Machine-learning estimates, not calculations

estimated r2SCAN+rVV10 predicts that TaP(101)/CrO2(100) has a W_sep of 2.41 J/m².
estimated r2SCAN+rVV10 predicts that HfW2(110)/YGe3(010) has a W_sep of 4.23 J/m².
estimated r2SCAN+rVV10 gives Ta(100)/SrIn2O4(100) (remark: this method failed a lab check: work of separation) a W_sep of 3.64 J/m².
estimated r2SCAN+rVV10 predicts that Li(110) on HfSiO4(101) (zircon structure) (remark: this method failed a lab check: a work of adhesion's change between two substrates) has a W_sep of 1.86 J/m².
estimated r2SCAN+rVV10 predicts that TmNiSb(100)/RuTe2(100) has a W_sep of 1.77 J/m².
estimated r2SCAN+rVV10 gives RhSi(100)/CdTe(100) (remark: this method failed a lab check: work of separation) a W_sep of 1.03 J/m².
estimated r2SCAN+rVV10 gives Na(110) deposited on B-ended MgB2(0001) (aluminium diboride type) (remark: this method has passed no lab check, and failed one on pairs that react) a W_sep of 2.22 J/m².
estimated r2SCAN+rVV10 gives W5Si3(110)/Nb(110) a W_sep of 4.73 J/m².
estimated r2SCAN+rVV10 gives Zr2Ni(211)/P(010) (remark: this method failed a lab check: work of separation) a W_sep of 3.08 J/m².
estimated r2SCAN+rVV10 predicts that Pt3Ge(101)/hexagonal La(0001) has a W_sep of 3.81 J/m².
estimated r2SCAN+rVV10 predicts that NiB(010)/PbS(100) (remark: this method failed a lab check: work of separation) has a W_sep of 1.21 J/m².
estimated r2SCAN+rVV10 gives C2/m TaSb2(20-1) on Fm-3m Pb(111) a W_sep of 1.02 J/m².
estimated r2SCAN+rVV10 predicts that Ta(100)/Mg2Si(111) (remark: this method failed a lab check: work of separation) has a W_sep of 2.31 J/m².
estimated r2SCAN+rVV10 predicts that RhSi(110)/Ta5B6(010) has a W_sep of 3.93 J/m².
estimated r2SCAN+rVV10 gives MgAl2O4(100)/LaSeF(10-10) a W_sep of 1.41 J/m².
estimated r2SCAN+rVV10 gives Pb(111) deposited on LaGaO3(120) (orthorhombic perovskite type) (remark: this method failed a lab check: a work of adhesion's change between two substrates) a W_sep of 0.65 J/m².